Surrogate-model predictions

α-BeO, carbon-magnesium pair (C(O)–Mg(Be)) by estimated HSE06 (remark: shallow levels aren't counted) -> (3+/4+) thermodynamic transition level above the valence band edge 0.96 eV
monoclinic HfO2 (P21/c, #14), lithium-yttrium pair (Li(Hf)–Y(Hf)) by ML-predicted HSE06 -> pairing energy (> 0 is attractive) for EF at the CBM -0.45 eV
InP, aluminum-arsenic pair (Al(In)–As(In)) by estimated HSE06 -> pairing energy (> 0 is attractive) for Al(In)^0 + As(In)^2+ -> (Al(In)-As(In))^2+ -0.02 eV
rutile TiO2 (P42/mnm, #136), arsenic-silicon pair (As(Ti)–Si(O)) by ML-HSE06 -> pairing energy (> 0 is attractive) for As(Ti)^+ + Si(O)^2+ -> (As(Ti)-Si(O))^3+ 1.31 eV
zincblende ZnS, platinum diffusing interstitially, +1 charge state by estimated HSE06 -> migration barrier 0.48 eV
MgO (Fm-3m), As migration by the interstitial mechanism, rock-salt, charge +5 by ML-predicted r²SCAN -> migration barrier 2.94 eV
zincblende BAs, nitrogen diffusing interstitially, neutral by ML-HSE06 -> migration barrier 1.56 eV
zinc-blende GaAs (F-43m), Zn on Ga's site next to interstitial F by ML-HSE06 -> pairing energy (> 0 is attractive) for neutral pair from neutral constituents 0.77 eV
Cu2O (Pn-3m), Mg on Cu's site next to S on O's site by estimated HSE06 -> pairing energy (> 0 is attractive) for Mg(Cu)^- + S(O)^0 -> (Mg(Cu)-S(O))^- 0.07 eV
2H-WSe2, lithium-antimony pair (Li(W)–Sb(W)) by surrogate HSE06 -> pairing energy (> 0 is attractive) for Li(W)^- + Sb(W)^- -> (Li(W)-Sb(W))^2- 0.07 eV
beta-Ga2O3 (C2/m), F on O's site next to interstitial Co by ML-predicted HSE06 -> pairing energy (> 0 is attractive) for F(O)^+ + Co(i)^2+ -> (F(O)-Co(i))^3+ -0.87 eV
ordered Hf0.5Zr0.5O2 (Pc, #7), hafnium-copper pair (Hf(Zr)–Cu(i)), alloy with ordered site occupancy by ML-predicted HSE06 (remark: shallow levels aren't counted) -> (2+/3+) thermodynamic transition level below the conduction band edge 4.95 eV